crystal & method & remark & effective work function (EWF) [eV] \\
\hline
a-HfSiO$_{4}$/crystalline Pd$_{3}$TaN$_{4}$ interface, with 7 interfacial O atoms per nm² & ML-r2SCAN & a learned potential made the glass; this method failed a lab check & 5.7 \\
a-ZrO$_{2}$/MnPb interface & ML-r2SCAN & a learned potential made the glass; this method failed a lab check & 4.2 \\
a-Al$_{2}$O$_{3}$/largely disordered Ti$_{3}$Sc interface & ML-r2SCAN & a learned potential made the glass; this method failed a lab check & 3.5 \\
a-HfO$_{2}$/crystalline Zr$_{3}$MoC$_{4}$ interface & ML-r2SCAN & a learned potential made the glass; this method failed a lab check & 4.2 \\
a-ZrO$_{2}$/Pb$_{3}$Zr interface & ML-r2SCAN & a learned potential made the glass; this method failed a lab check & 3.8 \\
Re on amorphous SiO2 & ML-r2SCAN & a learned potential made the glass; this method failed a lab check & 4.3 \\
a-Al$_{2}$O$_{3}$/Co$_{3}$Nb interface & ML-r2SCAN & a learned potential made the glass; this method failed a lab check & 4.2 \\
Os3Ni on amorphous SiO2 & ML-r2SCAN & a learned potential made the glass; this method failed a lab check & 4.5 \\
a-ZrO$_{2}$/Cr$_{3}$Mn interface & ML-r2SCAN & a learned potential made the glass; this method failed a lab check & 4.1 \\
a-HfSiO$_{4}$/crystalline Tc interface, with 4.5 interfacial O atoms per nm² & ML-r2SCAN & a learned potential made the glass; this method failed a lab check & 4.9 \\
a-ZrO$_{2}$/Sc$_{3}$In interface & ML-r2SCAN & a learned potential made the glass; this method failed a lab check & 3.6 \\
a-Al$_{2}$O$_{3}$/crystalline W$_{3}$AlC$_{4}$ interface & ML-r2SCAN & a learned potential made the glass; this method failed a lab check & 4.0 \\
a-HfO$_{2}$/GaRu interface & ML-r2SCAN & a learned potential made the glass; this method failed a lab check & 4.0 \\
crystalline HfAlN2 on amorphous ZrO2 & ML-r2SCAN & a learned potential made the glass; this method failed a lab check & 3.6 \\
a-HfO$_{2}$/Nb$_{3}$Ti interface, with 4.5 interfacial O atoms per nm² & ML-r2SCAN & a learned potential made the glass; this method failed a lab check & 3.8 \\
a-ZrO$_{2}$/Ni$_{3}$Pb interface & ML-r2SCAN & a learned potential made the glass; this method failed a lab check & 4.2 \\
a-HfO$_{2}$/largely disordered Al$_{3}$Lu interface, with 7 interfacial O atoms per nm² & ML-r2SCAN & a learned potential made the glass; this method failed a lab check & 3.4 \\
a-HfO$_{2}$/crystalline Nb$_{3}$ZrN$_{4}$ interface, with 7 interfacial O atoms per nm² & ML-r2SCAN & a learned potential made the glass; this method failed a lab check & 4.8 \\
a-HfSiO$_{4}$/crystalline LaNiN$_{2}$ interface & ML-r2SCAN & a learned potential made the glass; this method failed a lab check & 4.0 \\
a-Al$_{2}$O$_{3}$/BaOs interface & ML-r2SCAN & a learned potential made the glass; this method failed a lab check & 3.3 \\
a-ZrO$_{2}$/Ir$_{3}$Sb interface & ML-r2SCAN & a learned potential made the glass; this method failed a lab check & 4.7 \\
largely disordered Sc3Y on amorphous Al2O3 with 4.5 O/nm² between them & ML-r2SCAN & a learned potential made the glass; this method failed a lab check & 3.2 \\
a-Al$_{2}$O$_{3}$/Co$_{3}$Ba interface & ML-r2SCAN & a learned potential made the glass; this method failed a lab check & 3.3 \\
AuMo on amorphous Al2O3 with 4.5 O/nm² between them & ML-r2SCAN & a learned potential made the glass; this method failed a lab check & 5.3 \\